Neural-network predictions for known or invented materials (not first-principles results).

Formula	Symmetry	System	Functional	Remark	Result
Se₁₈H₁₆SiN₁₄O₂	P1̄	-	ML-hybrid DFT (HSE06)	-	predicted band-gap energy 2.15 eV
GaInCa₄O₇	P6₃/mmc	Ca interstitial migration, ion charge: 2, path: the easiest	ML-HSE06 on a learned potential's paths	-	activation barrier for hopping 0.68 eV
film of a-TaO₁.₅₂N₀.₆₅ on single-layer molybdenum disulfide	-	-	ML-r²SCAN with hybrid band edges	a learned potential made the glass; this method failed a lab check	ΔEc (insulator relative to the semiconductor) 0.68 eV
MoMn₂O₅	C2/c	-	ML-r²SCAN+U	-	conduction-band effective mass 2.00 m0
SrSc2O4	Cmce	-	ML-HSE06 with spin-orbit coupling where it matters, averaged at 300 K, over all directions	-	direction-averaged hole mass from HSE06 2.18 m0
Zn₂₅Ag₆S₂₇	P1̄	-	ML-DFT (r2SCAN)	-	conduction-band effective mass 0.227 m0
Au₄Ir₃V₆Hf₂C₃	C2/m	-	ML-DFT (r2SCAN)	-	bulk elastic modulus 208 GPa
a-Ge₁₆Se₅₈Te₂₆	-	-	an ML model of a learned potential	-	density ρ 4.52 g/cm3
R3̄c indium fluoride (011̄2) on P4̄m2 AlGaAs₂(100) [zincblende (110)]	-	-	ML-r²SCAN+rVV10 with HSE06 band edges	-	ΔEv (film relative to the substrate) -5.55 eV
SnCdGeSCl₆	Cmcm	-	ML-r²SCAN+rVV10	-	hole effective mass mp* 1.41 m0
PbBi₂ZnO₆	I4̄	Pb/Zn site exchange, charge: 0	ML-DFT (r2SCAN)	-	ΔE for site exchange of a nearby atom pair 0.62 eV
SnAuSbTe₃	P2₁/m	temperature: 300	ML-r²SCAN+rVV10	-	directionally averaged lattice thermal conductivity κl at room temperature for a monoisotopic composition (Peierls–Boltzmann equation, r2SCAN) 0.67 W/(m K)
Re₃Zr₅Lu₂Ca₂ (112̄0)	R3m	-	ML-DFT-PBEsol	-	work function φ 3.29 eV
Y2UCu6	C2/m	-	ML-DFT (r2SCAN)	-	plasma energy ħω_p 2.55 eV
ZnNaPO₄	P2₁/c	C incorporated on the O sublattice	ML-hybrid DFT (HSE06)	further charges may be stable	(0/-) level relative to the valence band maximum 4.12 eV
CuSr₂O₂Cl	R3̄m	-	ML-r²SCAN+rVV10	-	predicted band-gap energy 2.92 eV